Estimated by a model fitted to DFT

α-Al2O3, Fe on the Al sublattice in the first coordination shell of Si at a site normally held by Al | surrogate HSE06 (remark: shallow levels aren't counted) | transition level for 0/-1 relative to the VBM 6.98 eV
zinc-blende GaSb [F-43m], Fe atom at an interstitial site next to a H atom at an interstitial site | estimated HSE06 (remark: shallow levels aren't counted) | transition level for +1/0 relative to the VBM 0.29 eV
monoclinic HfO2, Ta_Hf substitution paired with an extra, interstitial Li atom | estimated HSE06 | binding energy (positive if they attract) (Ta_Hf(+1) + Li_i(+1) → Ta_Hf–Li_i(+2)) -0.13 eV
SnO2 [P42/mnm], migration of interstitial Br, rutile, charge -1 | ML-predicted r2SCAN | activation energy for migration 0.34 eV
ZnO [P63mc], Pd migration by the interstitial mechanism, wurtzite, charge +2 | ML-r2SCAN | energy barrier for diffusion (excluding formation) 0.91 eV
zinc-blende CdTe [F-43m], complex of C substituting for Cd and interstitial F | estimated HSE06 | binding energy (positive if they attract) (Fermi level at mid-gap) 0.98 eV
GaP [F-43m], N_int with charge +1, zinc-blende | surrogate HSE06 | migration barrier 1.62 eV
MgO [Fm-3m], +5 state of P(i), rock-salt | ML-r2SCAN | migration energy 3.2 eV
sinoite (Si2N2O), Te in place of one N atom paired with a Mn_i interstitial | ML-estimated HSE06 (remark: shallow levels aren't counted) | -1/-2 level relative to the VBM 6.25 eV
GaN [P63mc], interstitial Bi diffusion, wurtzite, charge +5 | ML-predicted HSE06 | long-range migration barrier 2.28 eV
Ga2O3, Ni_i in charge state 0, β-phase | estimated HSE06 | energy barrier for diffusion (excluding formation) 0.33 eV
rhombohedral LaAlO3 [R-3c], nearest-neighbour pair of Fe occupying one La site and one S atom in place of a host O atom | estimated HSE06 | binding energy (positive if they attract) (Fe_La(-3) + S_O(0) → Fe_La–S_O(-3)) 0.93 eV
HfZrO4 [Pc], Ti on Hf's site next to interstitial N, an ordered alloy | ML-HSE06 | binding energy (positive if they attract) (Ti_Hf(-1) + N_i(-1) → Ti_Hf–N_i(-2)) 0.11 eV
diamond cubic Si [Fd-3m], nearest-neighbor pair of Sr in place of one Si atom and Al in place of one Si atom | ML-HSE06 (remark: shallow levels aren't counted) | position of the 0/-1 level above the VBM 0.72 eV
4H-SiC [P63mc], Ag on Si's site next to interstitial O | surrogate HSE06 | reaction energy gain for Ag_Si(0) + O_i(+1) → Ag_Si–O_i(+1) 1.19 eV
beta-silicon nitride, vanadium interstitial complexed with a missing N atom | ML-predicted HSE (remark: shallow levels aren't counted) | trap level Et − Ev (−2/−3) 5.64 eV